Task: estimate the ML-r²SCAN+rVV10 result for SbY2O3(CO3) [Pccm, No. 49].
Answer: estimated minimum direct band gap 2.06 eV

Q: What does ML-HSE06 give for K2O [P42/mnm]?
A: The estimated minimum direct band gap is 2.76 eV.

Task: estimate the ML-HSE06 result for SrZrSiSe3S [P-1, No. 2].
Answer: estimated minimum direct band gap 1.03 eV

Task: estimate the ML-r²SCAN+rVV10 result for KNa3Li4B8Te16 [Pc, No. 7].
Answer: estimated minimum direct band gap 1.69 eV

Task: estimate the ML-r²SCAN+rVV10 result for Cs2ReBr6 [Fm-3m, No. 225].
Answer: estimated minimum direct band gap 1.84 eV

Task: estimate the ML-HSE06 result for CsLiSe [P4/nmm, No. 129].
Answer: estimated minimum direct band gap 3.29 eV

Task: estimate the ML-HSE06 result for Li3FrTiTe4 [Pnma, No. 62].
Answer: estimated minimum direct band gap 2.29 eV

Task: estimate the ML-r²SCANh result for PbHgS [P21/m].
Answer: estimated minimum direct band gap 1.28 eV

Task: estimate the ML-GW (G₀W₀@r²SCAN) result for Ag2CdGeS4 [Pmn21].
Answer: estimated minimum direct band gap 1.82 eV

Q: What does ML-r²SCAN+U give for InRu2PaO8 [I-4, No. 82]?
A: The estimated minimum direct band gap is 0.68 eV.

Q: What does ML-HSE06 give for Ag2Mg2Al(PO4)3 [Iba2, No. 45]?
A: The estimated minimum direct band gap is 4.14 eV.

Task: estimate the ML-r²SCAN+rVV10 result for Rb2Mn4O9 [P-3c1].
Answer: estimated minimum direct band gap 1.97 eV

Q: What does ML-r2SCAN give for Fr3Al7Ag2F28 [P-3m1]?
A: The estimated minimum direct band gap is 0.80 eV.

Q: What does ML-HSE06 give for IrBiBr2 [C2/m]?
A: The estimated minimum direct band gap is 1.59 eV.

Task: estimate the ML-HSE06 result for Tl4C4PH12AgF12 [Cm, No. 8].
Answer: estimated minimum direct band gap 4.52 eV

Q: What does ML-HSE06 give for TlScSe2 [R3m, No. 160]?
A: The estimated minimum direct band gap is 2.14 eV.